Dy2ZnSn2Se2S4    ML-estimated bulk modulus B    52 gigapascals
// Hf3Co1.1C1.7N0.1: ML-estimated polycrystalline bulk modulus is 187 GPa
The ML-estimated bulk modulus of Al2O4Y is on the order of 191 GPa.
At 300 K, LaIn has an ML-estimated bulk modulus of 49.3 gigapascals.